{"formula": "ordered SnBBr₀.₅Cl₀.₅N₂", "sg": "Cc", "xc": "ML-r2SCAN+rVV10", "predicted bandgap [eV]": 2.00}
{"formula": "Cd₂AgF₅", "sg": "Cmcm", "xc": "ML-PBEsol+U", "high-frequency dielectric constant ε_∞": 2.73}